Learned estimates of DFT results for known or invented materials (not first-principles results)

[ML-r²SCAN] wolfram (W), isolated Cr impurity: heat of solution ΔH_sol from the pure element = 0.36 eV
[an ML model of a learned potential] a-Si0.47Ti0.46Mg0.07O1.047N0.589: density (d) = 3.42 g/cm³
[ML-r2SCAN+rVV10 with HSE06 band edges] TiO2(100) (P42/mnm) on LiZnN(110): valence-band edge of TiO2 above that of LiZnN = -2.32 eV
[ML-r2SCAN+rVV10] RbRuF2Br6 (P-1): hole effective mass = 3.09 m_0
[ML-r²SCAN] Hf7Si (Im-3m): E_form = -0.06 eV per atom
[ML-r2SCAN+rVV10] a-B13Ge11Te43S33 (remark: a learned potential made the glass): modulus of elasticity in tension = 19.1 GPa
[ML-r²SCAN] LuAg3O6 (P3121): predicted E_gap = 0.76 eV
[ML-r2SCAN on a learned potential's paths] copper vanadium telluride (Cu3VTe4) (I-4c2), vanadium vacancy hopping, ion charge: 2, path: the easiest: migration energy = 1.72 eV